# Machine-learning estimates for materials that may not exist

When amorphous Si51Ta29Ni20 oxide is calculated with ML-r²SCAN+rVV10 (remark: a learned potential made the glass), the density is 4.40 g/cm³.

We ran ML-r²SCAN+rVV10 on amorphous P3Se97 (remark: a learned potential made the glass) and found that its density is 4.12 g/cm³.

When amorphous Ta75B14Fe11 is calculated with ML-r²SCAN (remark: a learned potential made the glass), the density is 15.13 g/cm³.

When amorphous Hf-Mg-O (cation ratio Hf:Mg = 82:18) is calculated with ML-r²SCAN+rVV10 (remark: a learned potential made the glass), the density is 8.77 g/cm³.

We ran ML-r²SCAN+rVV10 on amorphous tantalum strontium titanium oxide (Ta0.63Sr0.18Ti0.19O2.135) (remark: a learned potential made the glass) and found that its density is 6.63 g/cm³.

When amorphous Ti-Nb-O (cation ratio Ti:Nb = 87:13) is calculated with ML-r²SCAN+rVV10 (remark: a learned potential made the glass), the density is 4.06 g/cm³.

We ran ML-r²SCAN+rVV10 on amorphous Zn44W33Ga23 oxide (remark: a learned potential made the glass) and found that its density is 5.74 g/cm³.

We ran ML-r²SCAN+rVV10 on amorphous Ge39Ti33Nb28 oxide (remark: a learned potential made the glass) and found that its density is 3.96 g/cm³.

We ran ML-r²SCAN+rVV10 on amorphous germanium indium zinc gallium oxide (Ge0.31In0.26Zn0.23Ga0.2O1.54) (remark: a learned potential made the glass) and found that its density is 5.48 g/cm³.

We ran ML-r²SCAN+rVV10 on amorphous Si24Al8.7Zr3.6O54.1N9.5 (remark: a learned potential made the glass) and found that its density is 2.84 g/cm³.

We ran ML-r²SCAN+rVV10 on amorphous Ge55Cu45 oxide (remark: a learned potential made the glass) and found that its density is 4.56 g/cm³.

We ran ML-r²SCAN+rVV10 on amorphous (Ga0.87Al0.13)2O3 (remark: a learned potential made the glass) and found that its density is 5.00 g/cm³.

We ran ML-r²SCAN+rVV10 on amorphous In72Si16Nb12 oxide (remark: a learned potential made the glass) and found that its density is 5.92 g/cm³.

We ran ML-r²SCAN+rVV10 on amorphous Ni41P23Si21Ba15 oxide (remark: a learned potential made the glass) and found that its density is 3.87 g/cm³.

When amorphous (B0.56Lu0.44)2O3 is calculated with ML-r²SCAN+rVV10 (remark: a learned potential made the glass), the density is 5.86 g/cm³.

When amorphous hafnium lanthanum aluminum silicon oxide (Hf0.51La0.32Al0.13Si0.04O1.775) is calculated with ML-r²SCAN+rVV10 (remark: a learned potential made the glass), the density is 7.39 g/cm³.

We ran ML-r²SCAN+rVV10 on amorphous Si-K-Ti-O (cation ratio Si:K:Ti = 80:13:7) (remark: a learned potential made the glass) and found that its density is 2.25 g/cm³.

When amorphous Hf33.4Mg3.3O50N13.3 is calculated with ML-r²SCAN+rVV10 (remark: a learned potential made the glass), the density is 9.41 g/cm³.

We ran ML-r²SCAN+rVV10 on amorphous Ta53Sc34Ti7La6 oxide (remark: a learned potential made the glass) and found that its density is 6.53 g/cm³.

When amorphous Hf-Pb-O (cation ratio Hf:Pb = 82:18) is calculated with ML-r²SCAN+rVV10 (remark: a learned potential made the glass), the density is 9.22 g/cm³.

When amorphous Co64B30Si6 is calculated with ML-r²SCAN (remark: a learned potential made the glass), the density is 7.77 g/cm³.

When amorphous Ta-Nb-Si-O (cation ratio Ta:Nb:Si = 78:19:3) is calculated with ML-r²SCAN+rVV10 (remark: a learned potential made the glass), the density is 6.65 g/cm³.

We ran ML-r²SCAN+rVV10 on amorphous Te-As-Sb (35 at.% As and 8 at.% Sb, balance Te) (remark: a learned potential made the glass) and found that its density is 5.50 g/cm³.

We ran ML-r²SCAN+rVV10 on amorphous Ta-S-Si (30 at.% S and 15 at.% Si, balance Ta) (remark: a learned potential made the glass) and found that its density is 11.34 g/cm³.